Estimates, from a fitted model

# ML-estimated band-gap energy [electronvolts]; ML-estimated high-frequency dielectric constant
Zn<sub>2</sub>Al<sub>2</sub>Te<sub>5</sub> is 2.5 7.3
Ge<sub>0.2</sub>Te<sub>0.73</sub>Pb<sub>0.8</sub>Se<sub>0.27</sub> is 0.32 27.0
CdGa<sub>8</sub>Te<sub>13</sub> is 1.3 8.6
Ag<sub>2</sub>AlGa<sub>0.61</sub>Sc<sub>0.39</sub>S<sub>4</sub> is 2.8 5.5
Sr<sub>3</sub>NbAl<sub>3</sub>Ge<sub>2</sub>O<sub>14</sub> is 4.6 3.06
Tb<sub>2</sub>Ti<sub>2</sub>Se<sub>2</sub>O<sub>5</sub> is 1.2 6.4
Ba<sub>1.92</sub>Ca<sub>0.08</sub>SrGe<sub>2</sub>O<sub>7</sub> is 5.0 3.09
Pd<sub>0.85</sub>Cu<sub>0.15</sub>S is 0.8 14.2
Li<sub>2</sub>CaV<sub>2</sub>O<sub>7</sub> is 3.1 3.39
Sb0.1As1.9Se3 is 1.8 10.0
Sr2NiOsO6 is 0.62 7.2
BiSm2ClO4 is 2.8 4.64
Sn<sub>4</sub>P<sub>4</sub>Ru (#1) is 0.8 16.2
Ca<sub>2</sub>Ga<sub>2</sub>H<sub>2</sub>PtO<sub>8</sub> is 3.2 3.58
Cs<sub>6</sub>SeI<sub>4</sub> is 3.9 3.16
NaLi<sub>2</sub>Mo<sub>2</sub>V<sub>3</sub>O<sub>14</sub> is 2.4 3.79
Sr0.75Eu0.25O0.96 (Fm-3m) is 2.2 4.37
Ga<sub>0.51</sub>As<sub>0.76</sub>In<sub>0.49</sub>Sb<sub>0.24</sub> is 0.55 12.6
CaMg<sub>2</sub>N<sub>1.9</sub>P<sub>0.1</sub> is 3.0 5.2
GaAs0.87Sb0.13 is 1.1 11.7
Bi<sub>2</sub>Se<sub>2.08</sub>Te<sub>0.92</sub> is 0.24 25.6
CaTl3O3 is 2.0 6.4
Ag<sub>2</sub>Te<sub>4</sub>GeHg is 0.39 12.9
Rb<sub>3</sub>Y<sub>2</sub>Br<sub>9</sub> is 4.9 2.97